Calculated results with some random noise added

Compound & Symmetry & System & Method & Remark & Result \\
\hline
m-hafnium dioxide & - & $\mathrm{Y_{Hf}}$–$\mathrm{V_{O}}$ complex & approximate HSE & - & (1−/2−) defect level above the top of the valence band 5.28 eV \\
alpha-quartz SiO2 & P3221 & Mg on Si's site & approximate HSE & the host may rearrange around Mg_Si(0) & (0/1−) defect level above the top of the valence band 2.55 eV \\
aluminum nitride (AlN) & - & $\mathrm{Ga_{Al}}$–$\mathrm{V_{N}}$ complex & approximate HSE & - & (2+/1+) defect level above the top of the valence band 0.94 eV \\
sapphire (aluminium oxide) & - & $\mathrm{C_{O}}$–$\mathrm{Si_{Al}}$ complex & approximate HSE & - & (0/1−) defect level above the top of the valence band 4.24 eV \\